Task: estimate the ML-r2SCAN+rVV10 with HSE06 band edges result for Ni(111) on La2SiO5(−101) (X1 oxyorthosilicate structure).
Answer: n-SBH 2.85 eV

Q: What does ML-hybrid DFT (HSE06) give for C4H10Cl4NbS2 in P21?
A: The estimated band gap is 2.26 eV.

Q: What does ML-DFT (r2SCAN) give for the (10-1) surface of TiV2Te6 in P-1?
A: The r2SCAN-calculated hydrogen adsorption energy ΔE_H is 0.41 eV.

Task: estimate the ML-hybrid DFT (HSE06) result for non-crystalline germanium aluminum oxide (Al/(Ge+Al) = 0.44) (remark: a learned potential made the glass).
Answer: estimated electronic band gap taking tail states into account 4.74 eV

Q: What does ML-DFT (r2SCAN) give for copper tin sulfide (CuSnS4) in P21/c?
A: The estimated band gap is 0.00 eV.

Task: estimate the ML-r2SCAN+rVV10 with HSE06 band edges result for the Rh(110)/TiS3 monolayer junction (remark: this method failed a lab check).
Answer: n-SBH 0.24 eV

Task: estimate the ML-r2SCAN+rVV10 with HSE06 band edges result for interstitial H in AgAlTeSe in I212121 (in the growth that favours it most) (remark: further charges may be stable).
Answer: formation energy with the Fermi level at midgap 1.72 eV

Q: What does ML-DD-RSH-CAM give for Va(Fr) in Fr2Rb2Li2SbAs in P1 (remark: further charges may be stable)?
A: The (0/−1) level relative to the valence band maximum is 0.44 eV.

Task: estimate the ML-DFT (r2SCAN) result for CaAlB3O7 in P3m1.
Answer: shear modulus μ 117 GPa

Q: What does ML-RPBE give for a (210)-oriented surface of iridium tungsten silicide (Ir2WSi) in P4/mmm?
A: The RPBE-calculated adsorption energy E_ads for CO is -1.73 eV.

Task: estimate the ML-DFT (r2SCAN) result for titanium palladium nitride (Ti3PdN2) in P63/mmc.
Answer: K0 220 GPa

Q: What does ML-r2SCAN+rVV10 give for SrF2(110) [Fm-3m] on top of ZnS(111)A [F-43m] (remark: this method failed a lab check)?
A: The ideal work of separation is 0.72 J m⁻².

Q: What does ML-r2SCAN+rVV10 give for non-crystalline Ge–Te–S (24 at.% Ge, 24 at.% Te and 52 at.% S) (remark: a learned potential made the glass)?
A: The formation energy per atom is -0.16 eV atom⁻¹.

Q: What does ML-DFT-PBEsol give for Hf5Si3C in P63/mcm?
A: The E_form is -0.86 eV atom⁻¹.

Q: What does ML-hybrid DFT (HSE06) give for non-crystalline SiLaON (22.3 at.% Si, 16.8 at.% La, 42.6 at.% O and 18.2 at.% N) (remark: a learned potential made the glass)?
A: The estimated electronic band gap taking tail states into account is 4.30 eV.

Task: estimate the ML-r2SCAN+rVV10 result for Re(0001)/Si2N2O(010) (sinoite structure) (remark: this method failed a lab check).
Answer: ideal work of separation 2.50 J m⁻²

Q: What does ML-DFT (r2SCAN) give for strontium aluminum selenide (SrAl2Se4) in Fd-3m (300 K)?
A: The lattice thermal conductivity without isotope scattering is 1.50 W/m-K.

Task: estimate the ML-RPBE result for a (01-12)-oriented surface of Ni-Cu-Re compound NiCuRe2 in P-3m1.
Answer: RPBE-calculated adsorption energy E_ads for CO -1.76 eV

Task: estimate the ML-DFT (r2SCAN) result for Ni in dilute solid solution in lanthanum metal in P63/mmc.
Answer: solution energy E_sol (elemental solute reference) 0.34 eV

Q: What does ML-hybrid DFT (HSE06) give for H(i) in hafnium(IV) sulfide in Fd-3m (remark: further charges may be stable)?
A: The (+1/0) level relative to the valence band maximum is 1.42 eV.

Task: estimate the ML-r2SCAN with hybrid band edges result for amorphous Ti0.8Ba0.2O1.8 on InAlAs2 (remark: a learned potential made the glass; this method failed a lab check).
Answer: electron tunneling barrier 0.81 eV

Task: estimate the ML-DFT (r2SCAN) result for the Fe_Ir–Ir_Fe double antisite in Zn-Fe-Ir compound Zn2FeIr in Pm-3m (charge: 0).
Answer: antisite pair formation energy (nearby sites) 0.09 eV

Q: What does an ML model of a dielectric-dependent hybrid+SOC give for β-In0.25Ga1.75O3/β-Al1.25In0.5Ga0.25O3 on β-Al0.5In0.5GaO3(010) (remark: this method failed a lab check)?
A: The conduction-band offset (β-Al1.25In0.5Ga0.25O3 minus β-In0.25Ga1.75O3) is 0.64 eV.

Q: What does ML-DFT (r2SCAN) give for HfO2 with a crystalline Ni3Mo overlayer, interfacial oxygen 7 nm⁻² (remark: a learned potential made the glass; this method failed a lab check)?
A: The metal gate effective work function is 5.17 eV.